ML-HSE06 with spin–orbit coupling gives a HgₓCd₁₋ₓS (x = 0.625)/HgₓMg₁₋ₓSe (x = 0.4375) heterostructure, (001) orientation, at the in-plane lattice constant of InP a predicted band gap of Hg₀.₆₂₅Cd₀.₃₇₅S of 0.89 eV.
ML-HSE06 with spin–orbit coupling gives a ZnTe/InₓGa₁₋ₓAs (x = 0.5) heterostructure, (110) orientation, at the in-plane lattice constant of GaSb a predicted band gap of ZnTe of 1.96 eV.
ML-HSE06 with spin–orbit coupling gives an In₀.₁₂₅Al₀.₄₃₇₅Ga₀.₄₃₇₅Sb/InP₁₋ₓSbₓ (x = 0.5) heterostructure, (001) orientation, at the in-plane lattice constant of GaSb a predicted band gap of In₀.₁₂₅Al₀.₄₃₇₅Ga₀.₄₃₇₅Sb of 1.07 eV.
ML-HSE06 with spin–orbit coupling predicts that an In₀.₁₂₅Ga₀.₈₇₅As₀.₅Sb₀.₅/AlAs heterostructure, (001) orientation, at the in-plane lattice constant of GaAs has a predicted band gap of In₀.₁₂₅Ga₀.₈₇₅As₀.₅Sb₀.₅ of 0.68 eV.
ML-HSE06 with spin–orbit coupling gives an InAs₁₋ₓSbₓ (x = 0.5)/InSb heterostructure, (110) orientation, at the in-plane lattice constant of InSb a predicted band gap of InAs₀.₅Sb₀.₅ of 0.075 eV.
ML-HSE06 with spin–orbit coupling gives Hg0.125Cd0.875Se0.125Te0.875/MgTe on CdTe(110) a predicted band gap of Hg₀.₁₂₅Cd₀.₈₇₅Se₀.₁₂₅Te₀.₈₇₅ of 0.90 eV.
ML-HSE06 with spin–orbit coupling gives a GaSb/In₀.₄₃₇₅Al₀.₅₆₂₅As₀.₁₈₇₅Sb₀.₈₁₂₅ heterostructure, (001) orientation, at the in-plane lattice constant of InP a predicted band gap of GaSb of 0.66 eV.
ML-HSE06 with spin–orbit coupling predicts that an Al₀.₀₆₂₅Ga₀.₉₃₇₅As₀.₅₆₂₅Sb₀.₄₃₇₅/ZnₓMg₁₋ₓSe (x = 0.1875) heterostructure, (001) orientation, at the in-plane lattice constant of GaAs₀.₁₈₇₅P₀.₈₁₂₅ has a predicted band gap of Al₀.₀₆₂₅Ga₀.₉₃₇₅As₀.₅₆₂₅Sb₀.₄₃₇₅ of 0.79 eV.
ML-HSE06 with spin–orbit coupling gives a CdS₁₋ₓSeₓ (x = 0.5625)/CdₓMg₁₋ₓSe (x = 0.75) heterostructure, (110) orientation, at the in-plane lattice constant of InAs a predicted band gap of CdS₀.₄₃₇₅Se₀.₅₆₂₅ of 1.56 eV.
ML-HSE06 with spin–orbit coupling predicts that Al0.5Ga0.5Sb/Al0.875Ga0.125As0.375Sb0.625 on GaAs(110) has a predicted band gap of Al₀.₅Ga₀.₅Sb of 0.449 eV.
ML-HSE06 with spin–orbit coupling gives a GaAs₁₋ₓSbₓ (x = 0.3125)/InₓAl₁₋ₓP (x = 0.75) heterostructure, (001) orientation, at the in-plane lattice constant of GaSb a predicted band gap of GaAs₀.₆₈₇₅Sb₀.₃₁₂₅ of 0.243 eV.
ML-HSE06 with spin–orbit coupling gives an In₀.₄₃₇₅Ga₀.₅₆₂₅As₀.₄₃₇₅Sb₀.₅₆₂₅/Al₀.₆₈₇₅Ga₀.₃₁₂₅As₀.₅Sb₀.₅ heterostructure, (001) orientation, at the in-plane lattice constant of InAs a predicted band gap of In₀.₄₃₇₅Ga₀.₅₆₂₅As₀.₄₃₇₅Sb₀.₅₆₂₅ of 0.296 eV.
ML-HSE06 with spin–orbit coupling gives GaAs0.125Sb0.875/GaAs0.3125Sb0.6875 on Ge(110) a predicted band gap of GaAs₀.₁₂₅Sb₀.₈₇₅ of 0.387 eV.
ML-HSE06 with spin–orbit coupling gives an InAs/AlAs₁₋ₓSbₓ (x = 0.375) heterostructure, (001) orientation, at the in-plane lattice constant of ZnTe a predicted band gap of InAs of 0.286 eV.
ML-HSE06 with spin–orbit coupling predicts that an In₀.₃₁₂₅Ga₀.₆₈₇₅As₀.₈₁₂₅Sb₀.₁₈₇₅/In₀.₂₅Ga₀.₇₅As₀.₀₆₂₅P₀.₉₃₇₅ heterostructure, (001) orientation, at the in-plane lattice constant of InP has a predicted band gap of In₀.₃₁₂₅Ga₀.₆₈₇₅As₀.₈₁₂₅Sb₀.₁₈₇₅ of 0.509 eV.
ML-HSE06 with spin–orbit coupling predicts that a Hg₀.₆₂₅Zn₀.₁₈₇₅Cd₀.₁₈₇₅S₀.₁₂₅Se₀.₈₇₅/In₀.₈₁₂₅Al₀.₁₈₇₅As₀.₇₅Sb₀.₂₅ heterostructure, (110) orientation, at the in-plane lattice constant of InP has a predicted band gap of Hg₀.₆₂₅Zn₀.₁₈₇₅Cd₀.₁₈₇₅S₀.₁₂₅Se₀.₈₇₅ of 0.447 eV.
ML-HSE06 with spin–orbit coupling gives a CdTe/CdₓMg₁₋ₓTe (x = 0.9375) heterostructure, (001) orientation, at the in-plane lattice constant of InP a predicted band gap of CdTe of 0.95 eV.
ML-HSE06 with spin–orbit coupling predicts that GaAs0.75Sb0.25/InAs on InP(001) has a predicted band gap of GaAs₀.₇₅Sb₀.₂₅ of 0.59 eV.
ML-HSE06 with spin–orbit coupling predicts that a Zn₀.₁₂₅Cd₀.₈₁₂₅Mg₀.₀₆₂₅Te/CdTe heterostructure, (001) orientation, at the in-plane lattice constant of CdTe has a predicted band gap of Zn₀.₁₂₅Cd₀.₈₁₂₅Mg₀.₀₆₂₅Te of 1.37 eV.
ML-HSE06 with spin–orbit coupling gives an In₀.₀₆₂₅Ga₀.₉₃₇₅As₀.₇₅P₀.₂₅/In₀.₂₅Al₀.₇₅As₀.₇₅Sb₀.₂₅ heterostructure, (110) orientation, at the in-plane lattice constant of InAs a predicted band gap of In₀.₀₆₂₅Ga₀.₉₃₇₅As₀.₇₅P₀.₂₅ of 0.248 eV.
ML-HSE06 with spin–orbit coupling gives a CdTe/HgₓMg₁₋ₓTe (x = 0.6875) heterostructure, (001) orientation, at the in-plane lattice constant of CdS₀.₂₅Te₀.₇₅ a predicted band gap of CdTe of 1.23 eV.
ML-HSE06 with spin–orbit coupling gives an AlₓGa₁₋ₓSb (x = 0.625)/Hg₀.₄₃₇₅Cd₀.₅₆₂₅S₀.₆₂₅Se₀.₃₇₅ heterostructure, (001) orientation, at the in-plane lattice constant of Hg₀.₆₈₇₅Cd₀.₃₁₂₅Se a predicted band gap of Al₀.₆₂₅Ga₀.₃₇₅Sb of 1.29 eV.
ML-HSE06 with spin–orbit coupling gives an AlₓGa₁₋ₓN (x = 0.125)/InₓAl₁₋ₓN (x = 0.375) heterostructure, (101̄0) orientation, at the in-plane lattice constant of Al₀.₅Ga₀.₅N a predicted band gap of Al₀.₁₂₅Ga₀.₈₇₅N of 3.63 eV.
ML-HSE06 with spin–orbit coupling predicts that an In₀.₈₇₅Ga₀.₁₂₅As₀.₅Sb₀.₅/In₀.₂₅Al₀.₇₅As₀.₂₅P₀.₇₅ heterostructure, (001) orientation, at the in-plane lattice constant of InP has a predicted band gap of In₀.₈₇₅Ga₀.₁₂₅As₀.₅Sb₀.₅ of 0.160 eV.